AlGaAs$_{2}$(110) covered by ScIn$_{3}$ by ML-r²SCAN with HSE06 band edges (remark: this method failed a lab check) → Schottky barrier Φ$_{n}$ 0.8 eV
NbAl3 on Si(111), with segregated Hf by ML-r²SCAN with HSE06 band edges (remark: this method failed a lab check) → Schottky barrier Φ$_{n}$ 0.4 eV